Machine-learning estimates for known or invented materials.

ML-r²SCAN run on rhombohedral CaY2Pd2Al7 (R-3m) finished: predicted electronic band gap = 0.00 eV